Estimates, from a fitted model

Columns: ML-estimated Young modulus [GPa]; ML-estimated shear modulus μ [GPa]; ML-estimated Debye temperature Θ_D [kelvin]
Hf0.27Ta0.73C0.94 is 498, 215, 580
Ga2Sn5 is 63, 22.5, 207
GeO4Ti [Pbcn] is 300, 114, 718
CdO8Re2 [P-3m1] is 30.3, 11.9, 192
Fe0.96Mn0.04 is 206, 81, 464
HgNTi2 is 213, 85, 402
Hf4NS4Zr is 215, 88, 354
Pd13Cu126 is 138, 50, 329
NbO7Tb3 is 195, 78, 437
C2N3Ti2Tm3 is 291, 120, 496
Ni4Sb6.46Sn5.54 is 115, 44.3, 255
Sc0.4Hf0.6B2 is 499, 225, 783
C2Mn3 is 309, 125, 602
CoInMg is 101, 38.3, 294
Hf0.38Nb0.62B2 is 541, 226, 764
Fe4Ge6Mg5Pb12Tm5 is 80, 30.6, 195
La0.04Cs0.96 is 2.13, 0.82, 41.6
Zn2.99Y0.01Sb2 is 49.4, 18.7, 206
NiSiTb is 154, 60, 339
AgCdHoSe3 is 54, 20.3, 188
Ag0.85Au0.15 is 92, 32.8, 219
Cu3N6Ni2Sr6 is 100, 39.1, 331
MgB1.74C0.26 [P6/mmm] is 261, 112, 994
C5HfMnNbTaV is 402, 169, 581